Values estimated by a neural network for known or invented materials

| Formula | Symmetry | Method | Remark | Result |
|---|---|---|---|---|
| Fe5CaO7 | P21/m | ML-r2SCAN+U and HSE06 | - | high-frequency relative permittivity 5.4 |
| SrCaAg2P2 | P-3m1 | ML-r²SCAN | without LO-TO splitting | ω_max(Γ) 256 cm⁻¹ |
| In4Tl3CsTe2Se6 | P2/m | ML-r2SCAN+rVV10 | - | conduction-band effective mass 0.4 m0 |
| Os (10-10) on top of BaO2 (001) | - | ML-r2SCAN+rVV10 with HSE06 band edges | this method failed a lab check | electron barrier height 3.1 eV |